Rough figures, taken from calculations and perturbed at random.

The shift in the band lineup of Ge with respect to Si that approximate HSE06 assigns to a substitutional Pb impurity (Ge or Si site) at the Ge-on-Si(110) interface (impurity sheet density 1.59×10¹⁴ cm⁻²) is about -0.01 eV.
For nitrogen occupying the silicon site at the interface of GaP grown on (001)-oriented silicon (impurity sheet density 1.69×10¹⁴ cm⁻²) (remark: another sort of site lies lower), approximate HSE06 gives the change in ΔEv and ΔEc (GaP − Si) as about 0.0 eV.
The change in ΔEv and ΔEc (GaAs − Ge) obtained with approximate r2SCAN for silicon occupying the germanium site at the interface of GaAs grown on (110)-oriented germanium (impurity sheet density 1.46×10¹⁴ cm⁻²) is about 0.0 eV.
Here the change in ΔEv and ΔEc (Si0.5Ge0.5 − Si) for Pb in place of Ge or Si at the interface of Si0.5Ge0.5 on Si(111) (1.95×10¹⁴ per cm²) (remark: the alloy is an ordered stand-in) is given by approximate HSE06 as about -0.01 eV.
Approximate HSE06 | Pb_Ge or Pb_Si at the Si0.5Ge0.5/Si(110) interface (impurity sheet density 1.19×10¹⁴ cm⁻²) (remark: the alloy is an ordered stand-in) | change in ΔEv and ΔEc (Si0.5Ge0.5 − Si) | -0.01 eV
According to approximate r2SCAN, the shift in band alignment of In0.5Ga0.5As with respect to InP for substitutional Bi on the As or P site at the In0.5Ga0.5As/InP(001) heterointerface (impurity sheet density 0.72×10¹⁴ cm⁻²) equals about 0.0 eV.
The shift in band alignment of In0.5Al0.5As with respect to InP that approximate HSE06 assigns to the chlorine interstitial at the interface between In0.5Al0.5As and the InP(001) substrate (impurity sheet density 1.43×10¹⁴ cm⁻²) (remark: a nearly equal site gives another shift) is -0.07 eV.
For Sn in place of Ge or Si at the interface of Ge on Si(001) (1.69×10¹⁴ per cm²), the shift in the band lineup of Ge with respect to Si expected from approximate HSE06 is 0.00 eV.
[approximate r2SCAN] The change in ΔEv and ΔEc (GaP − Si) for C in place of Si at the interface of GaP on Si(001) (1.69×10¹⁴ per cm²) is about 0.0 eV.
For Sn in place of Ge at the interface of GaAs on Ge(110) (0.73×10¹⁴ per cm²), the approximate r2SCAN change in ΔEv and ΔEc (GaAs − Ge) is 0.00 eV.
The approximate r2SCAN shift in band alignment of In0.5Al0.5As with respect to In0.5Ga0.5As for Sc_Al, Sc_Ga or Sc_In at the In0.5Al0.5As/In0.5Ga0.5As(001) interface (impurity sheet density 0.72×10¹⁴ cm⁻²) is about 0.02 eV.
Checked the approximate r2SCAN shift in band alignment of InAs with respect to GaSb for interfacial Sb-site N in the InAs/GaSb(001) heterostructure (impurity sheet density 1.33×10¹⁴ cm⁻²) and got 0.09 eV.
The change in ΔEv and ΔEc (GaP − Si) for germanium occupying the silicon site at the interface of GaP grown on (001)-oriented silicon (impurity sheet density 1.69×10¹⁴ cm⁻²), according to approximate r2SCAN, is about -0.02 eV.
For a system consisting of substitutional B on the Al or Ga site at the Al0.5Ga0.5As/GaAs(001) heterointerface (impurity sheet density 1.56×10¹⁴ cm⁻²), the approximate HSE06 shift in band alignment of Al0.5Ga0.5As with respect to GaAs is 0.0 eV.
Modelling substitutional N on the As or P site at the In0.5Ga0.5P/GaAs(001) heterointerface (impurity sheet density 1.56×10¹⁴ cm⁻²) with approximate HSE06, one finds that the shift in band alignment of In0.5Ga0.5P with respect to GaAs is about 0.0 eV.
